Estimated by a model fitted to DFT

film of GeS(100) on SrGeTeO<sub>6</sub>(11-22) | ML-estimated r2SCAN+rVV10 | W<sub>sep</sub> 0.9 J m⁻²
I4/mcm Co2B(110) on I4/mmm Li2CN2(101) | ML-estimated r2SCAN+rVV10 (remark: this method failed a lab check: work of separation) | W<sub>sep</sub> 1 J m⁻²
film of Co<sub>2</sub>B(110) on TiSi<sub>2</sub>(001) (Fddd) | ML-estimated r2SCAN+rVV10 | W<sub>sep</sub> 4.7 J m⁻²
Pnma NiGe(101) on F-43m CuCl(110) | ML-estimated r2SCAN+rVV10 (remark: this method failed a lab check: work of separation) | W<sub>sep</sub> 1.3 J m⁻²
film of SrS<sub>2</sub>(112) on Ag<sub>3</sub>PO<sub>4</sub>(110) | ML-estimated r2SCAN+rVV10 | W<sub>sep</sub> 1.4 J m⁻²
Cmcm CaAg(001) on Pmmm KAuO2(010) | ML-estimated r2SCAN+rVV10 (remark: this method failed a lab check: work of separation) | W<sub>sep</sub> 0.8 J m⁻²
film of Os(10-10) on BAsO<sub>4</sub>(100) | ML-estimated r2SCAN+rVV10 (remark: this method failed a lab check: work of separation) | W<sub>sep</sub> 1.9 J m⁻²
Pm-3m CoAl(100) on Pm-3n Mo3Ge(100) | ML-estimated r2SCAN+rVV10 | W<sub>sep</sub> 5.7 J m⁻²